Learned estimates of DFT results for known or invented materials (not first-principles results).

Calculations on Sc₂Ti₅Co₄Si₈Pt₄ (Pm-3m) with ML-DFT (r2SCAN) yield a ρ of 7.9 g cm⁻³.